Surrogate-model predictions for possibly hypothetical materials (not calculations)

According to ML-r²SCAN, a single arsenic impurity atom in Zr in P6/mmm has a heat of solution ΔH_sol from the pure element of -1.5 eV.
At the ML-r²SCAN level, a single phosphorus impurity atom in Re in P6₃/mmc shows a heat of solution ΔH_sol from the pure element of 0.7 eV.